All values below are estimates from a machine-learned model of what the named method would give, not calculations or measurements. Some random noise has been added.

The entry for Sb(0001) bonded to rock salt-structured NaCl(001) with Cl at a dose of 5.6e14 cm^-2 in between (remark: not checked against measurements) records the estimated r2SCAN meta-GGA impurity-modified work of separation as 0.2 J m⁻².
Property: impurity-modified work of separation; system: the Ba(110)/calcium hexaboride-structured LaB6(111) interface after the addition of F at a coverage of 3/4 ML (remark: not checked against measurements); estimated r2SCAN meta-GGA value: about 1.11 J m⁻².
As for an overlayer of Cr(110) on B-terminated aluminium diboride-structured ScB2(11-21) with N at a dose of 1.1e15 cm^-2 at the buried interface (remark: not checked against measurements), the relaxed interfacial work of separation with estimated r2SCAN meta-GGA comes out at 3.6 J m⁻².
Within the estimated r²SCAN+rVV10 approximation, the film-substrate work of separation (including relaxation, with the impurity remaining on the surface where it is more stable) for Bi(0001) on MnP-structured NiSi(111) with N at a dose of 2.6e14 cm^-2 trapped beneath the film (remark: this method has passed no lab check, and failed one on pairs that react) takes the value 0.90 J m⁻².
